Surrogate-model predictions for possibly hypothetical materials (not simulated directly)

According to ML-r²SCAN+rVV10, a (013)-oriented surface of TlFe2F7 (#71) has an ionisation energy of 7.68 eV.
At the ML-r2SCAN meta-GGA level, TiWO4 (#52) shows an isotopically pure average lattice thermal conductivity at 300 K (r2SCAN, BTE) of 8.1 W m-1 K-1.
According to ML-HSE06 hybrid DFT, Ag2ZnSnO4 (#7) has a formation energy per atom of -0.95 eV per atom.
At the ML-r2SCAN meta-GGA level, ZrTi on amorphous ZrO2 (remark: a learned potential made the glass; this method failed a lab check) shows a WF_eff of 3.73 eV.
According to ML-r2SCAN meta-GGA, Ca3Ta2Al2MoO14 (#221) has an orientation-averaged linear expansion coefficient α(300 K) of 8.3 ppm/K.
At the ML-r²SCAN with HSE06 band edges level, the NiGe/3C-SiC(001) contact (remark: this method failed a lab check) shows an Ec − EF at the interface of 0.64 eV.
At the ML-r2SCAN meta-GGA level, the FeB4/β-Ga2O3(-201) contact shows an interface energy per unit area of 1.08 J/m^2.
According to ML-r²SCAN+U, BaFeRhO6 (#149) (at 300 kelvin) has a lattice contribution to thermal conductivity in the isotopically pure limit of 5.6 W m-1 K-1.
At the ML-r2SCAN meta-GGA level, Sc2SbP (#194) shows a bare plasma frequency ωpl of 2.82 eV.
According to ML-r2SCAN meta-GGA, nitrogen in nickel at 750 K has a grain boundary segregation free energy of -0.82 eV.
At the ML-r2SCAN meta-GGA level, a (0001)-oriented surface of Mo2P3 (#194) shows a work function Φ of 6.03 eV.
According to ML-r2SCAN meta-GGA, the (010) surface of RhAg5 (Immm) has a surface energy per unit area of 1.10 J/m^2.
According to ML-HSE06 + SOC, the GaAs/In0.1875Al0.5625Ga0.25As interface, strained to GaAs (001) (remark: this method failed a lab check) has a valence band discontinuity ΔEv (positive if higher in GaAs) of 0.25 eV.
According to ML-r²SCAN with HSE06 band edges, the BaSi/4H-SiC(000-1) contact (remark: this method failed a lab check) has an Ec − EF at the interface of 1.96 eV.
According to ML-r2SCAN meta-GGA, a (0001)-oriented surface of zinc metaborate (#156) has a surface energy per unit area of 0.84 J/m^2.
According to ML-RPBE, a (100)-oriented surface of Au3PdAs8 (#10) has a ΔE_H (RPBE) of 0.02 eV.